Estimates, from a fitted model

Each compound, then its ML-estimated band gap energy [electron-volts]
BaBeCo2O5 is 1.28
Co2S3Zn is 1.16
Ba4P2PtS8 is 2.45
Br6F2GeH22N2O16 is 3.72
Zn0.9Y0.1Se is 2.48
Amm2 Gd4S3O4 is 2.59
Cmce Sn0.06P0.94 is 0.83
Cu1.7Ag0.3ZnSnSe4 is 1.00
K2S4SiSr is 4.16
Cu2NdVO6 is 2.07
Hg7.2Sr0.3As4Cl6 is 1.85
CsInHgSe3 is 2.17
Mg2Ge0.25Si0.75 is 0.76
Cu2ZnSn0.21Ge0.79S4 is 1.98
As3GeK5 is 1.08
Cmcm HfN4Ti2 is 0.93